Machine-learning estimates, not calculations

Q: What does ML-estimated HSE06 give for the 1NN complex of Pt on the Si sublattice with an interstitial H atom in 4H-SiC (remark: shallow levels aren't counted)?
A: The thermodynamic charge transition level (0/-1) from the valence band is 1.95 eV.

Task: estimate the estimated HSE06 result for a complex of Mg in place of one Si atom and a V_Si vacancy in quartz (SiO2) (P3221) (remark: shallow levels aren't counted).
Answer: transition level above valence band (-1/-2) 3.7 eV

Q: What does surrogate HSE06 give for Ti on the Hf sublattice and W at a site normally held by Hf on neighbouring sites in polar orthorhombic HfO2?
A: The binding energy in the neutral charge state is 0.13 eV.

Q: What does ML-HSE06 give for the S_N-Sb_Ga complex in α-GaN?
A: The binding energy (positive if they attract) (S_N(+1) + Sb_Ga(+2) + e⁻ → S_N–Sb_Ga(+2)) is -1 eV.

Task: estimate the surrogate HSE06 result for F on the O sublattice and the Co_i defect on neighbouring sites in corundum (Al2O3).
Answer: binding energy of the pair in charge state +2 -0.27 eV

Task: estimate the ML-predicted HSE06 result for the C_S-Mn_i complex in 2H-MoS2.
Answer: charge-neutral pair binding energy 2.82 eV

Q: What does ML-predicted HSE06 give for a complex of substitutional Mn on the Al sublattice and a V_N vacancy in wurtzite AlN (P63mc) (remark: shallow levels aren't counted)?
A: The ε(+1/0) measured down from the conduction band edge is 3.86 eV.

Task: estimate the estimated HSE06 result for an As_Ge substitution paired with Be on the Ge site in quartz-type GeO2 (remark: shallow levels aren't counted).
Answer: thermodynamic charge transition level (+1/0) from the valence band 1.71 eV

Q: What does ML-HSE06 give for Bi on Si's site next to O on Si's site in Si-I?
A: The binding energy (positive if they attract) (Bi_Si(+1) + O_Si(-1) → Bi_Si–O_Si(0)) is 1.81 eV.